compound	symmetry	system	method	remark	result
Cd2NiAs4	I4/mmm, tetragonal	-	ML-DFT-HSE06	-	estimated bandgap 0.00 eV
Rb4In4Ge19	P-43n, cubic	temperature: 300	ML-DFT-r2SCAN	-	Tr(κL)/3 of the isotopically pure material at room temperature (BTE, r2SCAN functional) 2.76 W m⁻¹ K⁻¹
HgGa2GeP4(120)	Pmn2_1, orthorhombic	-	ML-DFT-r2SCAN	-	valence band maximum below the vacuum level 5.44 eV
Al0.8125Ga0.1875As0.625Sb0.375/InAs interface, (110) orientation, at the in-plane lattice constant of InAs	-	-	ML-HSE06+SOC	this method failed a lab check	valence-band edge of Al0.8125Ga0.1875As0.625Sb0.375 above that of InAs 0.10 eV
NiSi(111) [Pnma]/HoNiSb(110) [F-43m] interface	-	-	ML-r2SCAN+rVV10	this method failed a lab check	work per unit area to separate the interface into two free surfaces 2.71 J m-2
glassy Fe0.82Al0.1Ta0.08	-	-	ML-DFT-r2SCAN	a learned potential made the glass	per-atom formation energy 0.07 eV/atom
Ti2O(0001) [P-3m1] deposited on LaCuOS(001) [P4/nmm]	-	-	ML-r2SCAN+rVV10 with HSE06 band edges	this method failed a lab check	Schottky barrier height for electrons 1.38 eV
CaSc2Ni4Al2	C2/m, monoclinic	-	ML-DFT-r2SCAN	-	E_form -0.47 eV/atom
Mg5CuO6	C2/m, monoclinic	-	ML-r2SCAN+U	-	E_form -2.65 eV/atom
Au2(SeO3)2(SeO4)	Cmc2_1, orthorhombic	substitutional phosphorus on the selenium site (P_{Se})	an ML model of the study of a defect (r2SCAN+rVV10, against HSE06's band edges)	further charges may be stable	mid-gap defect formation energy in the most favourable chemical-potential limit 1.55 eV
RbSrNbS4(10-2)	P2_1/m, monoclinic	-	ML-r2SCAN+rVV10	-	surface energy 0.29 J m-2
ZrCr2Au2O11	P4_2/nmc, tetragonal	-	ML-DFT-r2SCAN	-	modulus of elasticity in shear 28.0 GPa